{"compound": "AlCu4Te8Ir3", "space_group": "P21/m", "method": "ML-r2SCAN+rVV10", "direction-averaged phonon thermal conductivity of the isotopically pure crystal at 300 K from the Boltzmann transport equation with r2SCAN [W/m-K]": 5.1}
{"compound": "melt-quenched amorphous Si–B–Al–O (13.4 at.% Si, 12.7 at.% B, 11.2 at.% Al and 62.7 at.% O)", "method": "ML-r2SCAN+rVV10", "remark": "a learned potential made the glass", "tensile modulus [GPa]": 60}
{"compound": "Rh(111)/Y2SiO5(001) interface", "method": "ML-r2SCAN+rVV10 with HSE06 band edges", "electron Schottky barrier [eV]": 3.71}
{"compound": "SrSb2O6", "space_group": "P4/mcc", "method": "ML-HSE06", "predicted VBM–CBM gap [eV]": 3.50}